According to ML-DFT-r2SCAN, Cu₂YSb₂ (Cmcm, no. 63) has a ρ × λ (best axis) of 15.4 ×10⁻¹⁶ Ω m².